compound  method  remark  result
a-Zr0.38Hf0.33Al0.19Ta0.1O1.96  ML-r2SCAN with HSE06's shift  a learned potential made the glass; this method failed a lab check  predicted Tauc gap 5.09 eV
Be5Au on ZnTe(001)  ML-r2SCAN with HSE06 band edges  this method failed a lab check  electron barrier 1.07 eV